formula  symmetry  functional  intensity reflection coefficient at 450 nm [%]
Y2NiIrZn  Imm2  ML-r2SCAN meta-GGA  49.1
Pd4Ba2Zn3  C2/m  ML-r2SCAN meta-GGA  45.4
Ba2MgAu3Sb4  P-4m2  ML-r2SCAN+rVV10  46.3
LaAlSi  Cmce  ML-r2SCAN meta-GGA  47.8
ScZr4Zn2  P1  ML-r2SCAN meta-GGA  55.3
PrZrGa  P-62m  ML-r2SCAN meta-GGA  51.1
Hf25Zn28B3Mo8Pd7  C222  ML-r2SCAN meta-GGA  52.6
Zr9In2Ag4Pt12  Fddd  ML-r2SCAN meta-GGA  45.8
La2Y3TeSe3N2  Cm  ML-r2SCAN meta-GGA  26.7
Zr3Se  Pnma  ML-r2SCAN meta-GGA  52.4
NiAl5  Pmma  ML-r2SCAN meta-GGA  72.3
Rh5GeB2  Immm  ML-r2SCAN meta-GGA  52.9
LaTi  Pnma  ML-r2SCAN meta-GGA  64.2
Ba2PtAl  Amm2  ML-r2SCAN meta-GGA  42.3
Mg3Ag2In  P4/mmm  ML-r2SCAN meta-GGA  83.6
Zr6Fe2Ru  Immm  ML-r2SCAN meta-GGA  56.2
Sr3CuPt  C2/m  ML-r2SCAN meta-GGA  40.0
Sc3Pt4  R-3  ML-r2SCAN meta-GGA  45.5
La8Co3PdO4  R-3m  ML-r2SCAN+rVV10  42.2
Y2Rh4Ga5  Fmmm  ML-r2SCAN meta-GGA  44.9
La3Y5Mg3Al5Pd  P-62m  ML-r2SCAN meta-GGA  52.5
Cr8Ir  I4/mmm  ML-r2SCAN meta-GGA  56.2
Fe15Co38Al11  Pmm2  ML-r2SCAN meta-GGA  53.3
Mn3Zn4Sn2  C2/m  ML-r2SCAN meta-GGA  56.5
Sr2Pd4AlAs3  P-4m2  ML-r2SCAN meta-GGA  31.7
La6Sc2In3Fe2Si6  Pmn21  ML-r2SCAN meta-GGA  49.2
CaRhGe3  Cmmm  ML-r2SCAN meta-GGA  43.3
Hf3Ir2Au3  P-62m  ML-r2SCAN meta-GGA  44.4
Hf3Mg2Zn3  P-62m  ML-r2SCAN meta-GGA  55.2
InGa2Al2  C2/m  ML-r2SCAN meta-GGA  79.8
Ru2AuAl2  C2/m  ML-r2SCAN meta-GGA  49.8
IrPdZnGa  P4mm  ML-r2SCAN meta-GGA  44.7